Estimated by a model fitted to DFT

* P-4m2 InGaAs2(100) [zincblende (110)] on Pnnm FeP2(101): surrogate r2SCAN+rVV10 ideal work of separation 1.31 J/m^2
* SrCl2(111) (Fm-3m)/Ca2PI(0001) (R-3m) interface: surrogate r2SCAN+rVV10 ideal work of separation 0.19 J/m^2
* Pm-3m Sc3InN(110) on Pm-3n Mo3Ga(110): surrogate r2SCAN+rVV10 ideal work of separation 3.6 J/m^2
* Co(10-11) (P63/mmc)/NbC(100) (Fm-3m) interface: surrogate r2SCAN+rVV10 ideal work of separation 3.27 J/m^2
* Zn2SnO4(101) (Imma) [spinel (111)]/V2O5(001) (P21/m) interface: surrogate r2SCAN+rVV10 ideal work of separation 0.55 J/m^2
* Pd(111) deposited on CaMoO4(001) (scheelite type): surrogate r2SCAN+rVV10 (remark: this method failed a lab check: a work of adhesion's change between two substrates) ideal work of separation 0.76 J/m^2
* PtSi(100) (Pnma)/Ti3Al(10-10) (P63/mmc) interface: surrogate r2SCAN+rVV10 ideal work of separation 4.01 J/m^2
* Fm-3m Cu(110) on C2/c ZnSiO3(100): surrogate r2SCAN+rVV10 (remark: this method failed a lab check: work of separation) ideal work of separation 1.62 J/m^2
* Ti3O(0001) (P-31c)/NiTe2(0001) (P-3m1) interface: surrogate r2SCAN+rVV10 ideal work of separation 2.75 J/m^2
* KF(100) (Fm-3m)/LiCl(100) (Fm-3m) interface: surrogate r2SCAN+rVV10 ideal work of separation 0.33 J/m^2
* Pm-3n Nb3Au(100) on P-6m2 ZrTe(10-11): surrogate r2SCAN+rVV10 ideal work of separation 3.15 J/m^2
* Al(110) (Fm-3m)/CoSi2(111) (Fm-3m) interface: surrogate r2SCAN+rVV10 ideal work of separation 2.13 J/m^2
* SrNbO3(101) (Pnma)/TaAs(001) (I41md) interface: surrogate r2SCAN+rVV10 ideal work of separation 3.23 J/m^2
* La(111) deposited on BaF2(110) (fluorite type): surrogate r2SCAN+rVV10 (remark: this method failed a lab check: a work of adhesion's change between two substrates) ideal work of separation 0.75 J/m^2
* Re(0001) deposited on WSi2(110) (molybdenum disilicide type): surrogate r2SCAN+rVV10 (remark: this method has passed no lab check, and failed one on pairs that react) ideal work of separation 4.78 J/m^2
* Ir2P(111) (Fm-3m)/KLaTe2(10-14) (R-3m) interface: surrogate r2SCAN+rVV10 (remark: this method failed a lab check: work of separation) ideal work of separation 1.34 J/m^2
* Ni2B(110) (I4/mcm)/Ag2O3(110) (Fdd2) interface: surrogate r2SCAN+rVV10 (remark: this method failed a lab check: work of separation) ideal work of separation 4.18 J/m^2
* Ti5Si3(0001) (P63/mcm)/SnSe2(0001) (P-3m1) interface: surrogate r2SCAN+rVV10 (remark: this method failed a lab check: work of separation) ideal work of separation 3.55 J/m^2
* SrIn2P2(0001) (P63/mmc)/CoF2(101) (P42/mnm) interface: surrogate r2SCAN+rVV10 ideal work of separation 1.03 J/m^2
* Ni3Se2(01-12) (R32)/CuAu(001) (P4/mmm) interface: surrogate r2SCAN+rVV10 ideal work of separation 1.92 J/m^2
* WSe2(0001) (P63/mmc)/AgCl(100) (Fm-3m) interface: surrogate r2SCAN+rVV10 ideal work of separation 0.43 J/m^2
* Hf3Al3C5(0001) (P63/mmc)/Nb5Si3(101) (I4/mcm) interface: surrogate r2SCAN+rVV10 ideal work of separation 3.04 J/m^2
* Cmcm FeAl6(001) on P42/mnm TiO2(100): surrogate r2SCAN+rVV10 (remark: this method failed a lab check: work of separation) ideal work of separation 1.35 J/m^2
* Pt2Ge(10-11) (P-62m)/LuN(100) (Fm-3m) interface: surrogate r2SCAN+rVV10 (remark: this method failed a lab check: work of separation) ideal work of separation 2.32 J/m^2
* I4/mmm TiAl3(001) on Fm-3m Co(110): surrogate r2SCAN+rVV10 ideal work of separation 4.3 J/m^2
* V3Ge(111) (Pm-3n)/Bi(0001) (R-3m) interface: surrogate r2SCAN+rVV10 ideal work of separation 1.98 J/m^2
* Mo(110) on Bi2O3(010) (bismite structure): surrogate r2SCAN+rVV10 (remark: this method failed a lab check: a work of adhesion's change between two substrates) ideal work of separation 1.52 J/m^2
* Ru(10-10) (P63/mmc)/Ir2Si(010) (Pnma) interface: surrogate r2SCAN+rVV10 ideal work of separation 5.06 J/m^2
* Cmcm TaB(010) on P63/mmc Hf2S(10-10): surrogate r2SCAN+rVV10 ideal work of separation 3.68 J/m^2
* VB(010) (Cmcm)/SrZn2P2(0001) (P-3m1) interface: surrogate r2SCAN+rVV10 (remark: this method failed a lab check: work of separation) ideal work of separation 2.69 J/m^2
* Pd(001) deposited on Al-terminated Ti2AlN(0001) (211 MAX type): surrogate r2SCAN+rVV10 (remark: this method has passed no lab check, and failed one on pairs that react) ideal work of separation 5.06 J/m^2
* R-3m PdCoO2(0001) on Cmcm ScGe(001): surrogate r2SCAN+rVV10 ideal work of separation 4.23 J/m^2